Rough figures, taken from calculations and perturbed at random.

Next is WTe2 on WSeTe (remark: this method failed a lab check: barrier for holes), where approximate r2SCAN+rVV10 with HSE06 band edges puts the valence band offset ΔEv (positive if lower in the top layer) at about -0.43 eV.
Based on approximate DFT-HSE06, the migration barrier within the (0 0 1) plane for V_Zn-mediated Ca_Zn diffusion in ZnO (charge state -2) is estimated at about 1.72 eV.
According to approximate PBE0, the (4+/6+) thermodynamic transition level above the valence band edge for C on O's site next to Y on Al's site in α-Al2O3 (R-3c) (remark: C_O–Y_Al(+6) may not be converged; C_O–Y_Al(+4) may not be converged; the host may rearrange around C_O–Y_Al(+4); the host may rearrange around C_O–Y_Al(+6)) equals 0.86 eV.
Q: What is the approximate DFT-r2SCAN minimum segregation energy for carbon in silver at 750 K? A: about -0.64 eV.
We consider the HfSe3/PtSe2 vdW heterojunction (remark: this method failed a lab check: barrier for holes), for which the approximate r2SCAN+rVV10 with HSE06 band edges valence band offset ΔEv (positive if lower in the top layer) is about -0.10 eV.
For O diffusing interstitially in WC-type TaN (P-6m2, no. 187) (remark: In r2SCAN a form with the displaced host atom further from the guest, or the host further rearranged, lies up to 2.0 eV below the lowest compact form), we find the approximate DFT-r2SCAN Em along [0 0 1] to be 4.70 eV.
Evaluating the minimum segregation energy for copper in aluminum at 600 K with approximate DFT-r2SCAN gives about -0.78 eV.
Q: What is the approximate DFT-HSE06 complex binding energy (neutral defects, isolated defects minus complex) for the Mg-H pair (Mg_Ti–H_i) in rutile TiO2 (P42/mnm, no. 136) (remark: sensitive to the host's soft mode)? A: 2.60 eV.
Estimated segregation energy with respect to a bulk site for the Ge-site Sb impurity in the amorphous overlayer of the Ti0.50(Si,Ge)0.50/Si0.5Ge0.5 contact (wide sample #8, site #4, neighbors Ti ×1, Ge ×3, Si ×1) (approximate HSE06 + spin-orbit coupling): -1.46 eV.
